Surrogate-model predictions

formula & case & method & pair binding energy (positive = bound) for (Bi$_{\mathrm{Si}}$-Li$_{\mathrm{i}}$)$^{0}$ formed from Bi$_{\mathrm{Si}}^{-}$ + Li$_{\mathrm{i}}^{+}$ [eV] \\
\hline
zincblende Si$_{0.5}$Ge$_{0.5}$ & Bi$_{\mathrm{Si}}$-Li$_{\mathrm{i}}$, alloy in an ordered configuration & ML-HSE06 hybrid DFT & 0.56 \\